Estimates, from a fitted model

Columns: ML-estimated Debye temperature [K]; ML-estimated temperature of fusion [K]
Rb7ZnNi2H13 210, 660
CuTa<sub>3</sub> 267, 2100
Ru<sub>2</sub>ErS<sub>2</sub> 302, 1800
Mn3Sn2Te6 151, 990
EuOs4As12 329, 1600
Ce4Ni0.3Pd0.7Ga 164, 930
Cu<sub>12</sub>La<sub>2</sub>P<sub>7</sub> 335, 1400
RuCeMg<sub>2</sub>O<sub>6</sub> 480, 1800